Machine-learning estimates, not calculations

compound & system & theory & result \\
\hline
bulk hexagonal BN & complex of substitutional Y on the B sublattice and a vacancy on the N site & estimated HSE06 & reaction energy gain for Y_B(+1) + v_N(+1) → Y_B–v_N(+2) 2.65 eV \\
Si-I & interstitial Cr next to interstitial Li & surrogate HSE06 & complex binding energy for total charge +1 0.34 eV \\